Output of a DFT surrogate (not calculations).

compound; space group; case; theory; remark; result
melt-quenched amorphous lanthanum aluminum tellurium tantalum oxide (La₀.₆₅Al₀.₁₈Te₀.₁Ta₀.₀₇O₁.₆₂); -; -; ML-r2SCAN; a learned potential made the glass; form. energy -3.25 eV atom⁻¹
HgMgSi₂As₄; P-1; T/K = 300; ML-r2SCAN+rVV10; -; κ_lat without phonon-isotope scattering 2.57 W/(m·K)